Calculated results with some random noise added

formula	symmetry	system	theory	remark	result
4H-SiC	-	extra F atom between lattice sites immediately neighbouring Ti substituting for Si	approximate HSE06	-	transition level above valence band (+1/-1) 1.12 eV
α-quartz SiO2	P3221	complex of a Mg_Si substitution and a Cu interstitial	approximate HSE06	the host may rearrange around Mg_Si–Cu_i(-3); Mg_Si–Cu_i(-3) may not be converged; Mg_Si–Cu_i can rearrange into a lower defect; the host may rearrange around Cu_i(-1)	stabilization energy of the pair in Mg_Si(-2) + Cu_i(-1) → Mg_Si–Cu_i(-3) -0.34 eV